Surrogate-model predictions

Ca4Th4ZrSnO16 (P1, no. 1); ML-DFT-r2SCAN; elastic constant (C66) 64.9 GPa
Zn3AgIn3Ge2 (P-62m, no. 189); ML-DFT-r2SCAN; lowest plasmon 12.4 eV